Surrogate-model predictions

ML-r²SCAN+rVV10 run on I41/amd Sn(110) on P4/mmm TiAl(101) finished: W_sep = 2.1 J m⁻²
ML-r²SCAN+rVV10 run on MgB2(10-11)/Hf(0001) interface finished: W_sep = 3.9 J m⁻²